Surrogate-model predictions

| formula | symmetry | system | theory | result |
|---|---|---|---|---|
| baddeleyite-type HfO2 | - | interstitial Cu next to interstitial F | ML-HSE06 | binding energy (positive if they attract) (Cu_i(-1) + F_i(-1) → Cu_i–F_i(-2)) 0.22 eV |
| wurtzite AlN | P63mc | nearest-neighbor pair of a Co_i interstitial and Mo at an Al site | ML-predicted HSE06 | pair binding energy at total charge 0 1.54 eV |
| zinc-blende AlAs | - | H interstitial as a nearest neighbour of the C_i defect | ML-estimated HSE06 | binding energy when E_F lies at mid-gap 1.46 eV |
| MgO | Fm-3m | interstitial Ni atom in the first coordination shell of the F-on-O substitution | ML-predicted HSE06 | energy lowering upon pairing, F_O(+1) + Ni_i(+1) → F_O–Ni_i(+2) -0.41 eV |
| θ-Al2O3 | C2/m | 1NN complex of the N interstitial with Sb substituting for Al | surrogate HSE06 | complex binding energy with E_F at the valence band's top -2.3 eV |
| CuAu-type InGaAs2 | - | Si substituting for Ga paired with Zn at an In site, an ordered alloy | ML-HSE06 | association energy for Si_Ga(+1) + Zn_In(-1) → Si_Ga–Zn_In(0) 0.29 eV |
| bixbyite In2O3 | - | Fe_i interstitial beside Si in place of one In atom | surrogate HSE06 | binding energy for E_F pinned at the conduction band's bottom 0.54 eV |
| zinc-blende GaP | F-43m | F substituting for P next to the K-on-Ga substitution | ML-HSE06 | binding energy with pair and constituents neutral 3.89 eV |
| rutile GeO2 | - | nearest-neighbour configuration of substitutional Mg on the Ge site and Al at a site normally held by Ge | ML-HSE06 | binding energy of the pair in charge state -3 -0.84 eV |
| bulk 2H-WSe2 | - | substitutional oxygen on the selenium sublattice paired with tin substituting for tungsten | surrogate HSE06 | reaction energy gain for O_Se(0) + Sn_W(-1) → O_Se–Sn_W(-1) 0.29 eV |
| 4H-SiC | P63mc | Cl_C-Y_Si pair | estimated HSE06 | equilibrium binding energy at mid-gap 2.33 eV |
| silicon | - | interstitial Si paired with an extra Cr atom between lattice sites at nearest-neighbour distance | ML-estimated HSE06 | binding energy of the neutral pair 2.28 eV |
| tetragonal SrTiO3 | I4/mcm | nearest-neighbour pair of one H atom in an interstitial position and a single H interstitial | ML-predicted HSE06 | charge-conserving binding energy for H_i(+1) + H_i(+1) → H_i–H_i(+2) -0.05 eV |
| wurtzite GaN | - | vacant Ga site next to an O_i interstitial | ML-estimated HSE06 | binding energy (positive if they attract) (between neutral defects) 2.42 eV |
| germanium | - | interstitial Cu and substitutional S on the Ge site side by side | ML-predicted HSE06 | neutral-state association energy 0.79 eV |
| crystalline InGaZnO4, with Ga and Zn ordered in rows | - | Ta substituting for Zn and a single O vacancy on neighbouring sites | estimated HSE06 | E_B (neutral) 0.21 eV |